Machine-learning estimates, not calculations

C-type scandium oxide, complex of substitutional K on the Sc site and substitutional Sn on the Sc site; surrogate HSE06; binding energy of the complex (positive = bound) for K_{Sc}× + Sn_{Sc}• ⇌ (K_{Sc}-Sn_{Sc})• 0.46 eV
Si2N2O in Cmc21, Hf on Si's site next to S on N's site; estimated HSE06 (remark: shallow levels aren't counted); ε(+/-) − Ev 4.63 eV